Mg3Se2S [P63/mmc]; ML-GW (G0W0 from HSE06); predicted VBM–CBM gap: 4.20 eV
amorphous Y0.7Al0.3O1.09N0.27 on GaN; ML-r²SCAN with hybrid band edges (remark: a learned potential made the glass; this method failed a lab check); conduction band offset (insulator relative to the semiconductor): 1.36 eV
hexagonal Dy6Mn6Cu4Ag6Rh [P-62m], (10-10) surface plane; ML-RPBE; E_ad of S using RPBE: -2.87 eV
Rb2Se (111)/MgB7 (001) junction; ML-r²SCAN+rVV10 with HSE06 band edges; ΔE_v (film relative to the substrate): -1.11 eV
orthorhombic Ba4Sb4S11 [Pnnm]; ML-r2SCAN; K_0: 31.5 GPa
Al alloyed with F (T = 900 K); ML-r2SCAN; intergranular segregation free energy: -0.72 eV
Y2Fe2Al [Immm]; ML-r2SCAN; ħω_p: 2.35 eV
Zr2Si on Ga2AsP (001); ML-r²SCAN with HSE06 band edges (remark: this method failed a lab check); n-type barrier height: 0.93 eV
YHf3Ta5Ge6N6 [P4mm], (110) surface; an ML model of the study of adsorption in HSE06 (starting from r²SCAN+rVV10's structures); E_ads(H) from HSE06: -0.83 eV
tetragonal CsNaBa2Ir6 [P4/mmm], (001) surface plane; ML-r2SCAN; surface energy σ: 0.16 J/m^2
SiO2-K2O-ZnO glass (molar ratio 51.6:25.8:22.6); ML-r2SCAN (remark: a learned potential made the glass); total dielectric constant (electronic + ionic): 6.90
monoclinic Mn3FeO4 [C2/m]; ML-r²SCAN+U, with HSE06's ε∞; static dielectric constant: 18.2
Se51Sb43Ge6 glass; ML-r²SCAN+rVV10 (remark: a learned potential made the glass); elastic modulus (E): 21.0 GPa
hexagonal Ta2ZnAl3 [P63/mmc]; ML-PBEsol; ρ(300 K): 23.2 uOhm cm
triclinic FeGe4N4 [P1]; ML-r2SCAN; m_e*: 0.67 m_0
Se53Sb27Ge20 glass; ML-r²SCAN+rVV10 (remark: a learned potential made the glass); elastic modulus (E): 21.0 GPa